Estimated by a model fitted to DFT

LaZn(111) covered by Ti3O(0001) / ML-r2SCAN+rVV10 / W_sep 2.84 J/m²
Nb3Se4(10-10) covered by MoP2(111) / ML-r2SCAN+rVV10 / W_sep 1.53 J/m²
Ca2Nb2O7(110) covered by Ge2ON2(110) / ML-r2SCAN+rVV10 / W_sep 1.01 J/m²
R-3c Ti2O3(01-12) on R-3c NdAlO3(01-12) / ML-r2SCAN+rVV10 (remark: this method failed a lab check: work of separation) / W_sep 2.09 J/m²
BaO(100) covered by Bi2Te3(0001) / ML-r2SCAN+rVV10 / W_sep 0.34 J/m²
LuPO4(100) covered by NiAs(10-11) / ML-r2SCAN+rVV10 (remark: this method failed a lab check: work of separation) / W_sep 0.7 J/m²
MnBi(10-10) covered by Al(111) / ML-r2SCAN+rVV10 / W_sep 1.06 J/m²
Gd2BiO2(103) covered by CuAu(101) / ML-r2SCAN+rVV10 / W_sep 1.41 J/m²
I4/mcm CoSn2(110) on I41/amd Sn(101) / ML-r2SCAN+rVV10 / W_sep 1.46 J/m²
ZrSi(111) covered by TaB2(0001) / ML-r2SCAN+rVV10 / W_sep 4.34 J/m²
LuRh2(110) covered by PtGe2(110) / ML-r2SCAN+rVV10 / W_sep 3.37 J/m²
P-3m1 PtTe2(0001) on I4/mmm SnF4(001) / ML-r2SCAN+rVV10 (remark: this method failed a lab check: work of separation) / W_sep 0.24 J/m²